{"compound": "(2-1-13)-oriented Ni7InO12 surface", "space_group": "R3, #146", "method": "ML-DFT-r2SCAN", "surface energy per unit area [J/m^2]": 1.39}
{"compound": "In4Po3TeSe2", "space_group": "C2/c, #15", "method": "ML-r2SCAN+rVV10", "estimated band gap [eV]": 0.48}
{"compound": "Ge/Si0.59375Ge0.40625 heterostructure, pseudomorphic on InP(001)", "method": "ML-HSE06 with spin–orbit coupling", "remark": "this method failed a lab check", "valence band lineup (Ge measured from Si0.59375Ge0.40625) [eV]": 0.33}
{"compound": "Li2AgSb(100) [F-43m] with a CoF2(100) [P4_2/mnm] overlayer", "method": "ML-r2SCAN+rVV10", "remark": "this method failed a lab check", "work of separation per unit area [J/m^2]": 1.08}
{"compound": "crystalline Mo3VN4–a-HfO2 interface, interfacial oxygen 7 nm⁻²", "method": "ML-DFT-r2SCAN", "remark": "a learned potential made the glass; this method failed a lab check", "effective metal work function [eV]": 5.42}
{"compound": "Rb3NbSe4", "space_group": "Pnma, #62", "method": "ML-r2SCAN+rVV10", "hole effective mass [m_0]": 2.94}
{"compound": "Cd4RuWO10", "space_group": "P3m1, #156", "method": "ML-DFT-r2SCAN", "E_f [eV atom⁻¹]": -1.42}
{"compound": "(310)-oriented HfTaCo surface", "space_group": "P4/mbm, #127", "method": "ML-DFT-r2SCAN", "surface energy per unit area [J/m^2]": 2.49}
{"compound": "GaAs0.4375Sb0.5625/Hg0.25Zn0.75Se on InP(001)", "method": "ML-HSE06 with spin–orbit coupling", "remark": "this method failed a lab check", "valence band lineup (GaAs0.4375Sb0.5625 measured from Hg0.25Zn0.75Se) [eV]": 1.00}
{"compound": "(120)-oriented La2Pd2S5 surface", "space_group": "Amm2, #38", "method": "ML-DFT-r2SCAN", "ionisation energy [eV]": 5.08}
{"compound": "Mg2ZrRh3", "space_group": "P4/mmm, #123", "method": "ML-DFT-r2SCAN", "plasma frequency [eV]": 4.49}
{"compound": "Bi2GaPtSe6", "space_group": "R3, #146", "method": "ML-r2SCAN+rVV10", "estimated band gap [eV]": 0.00}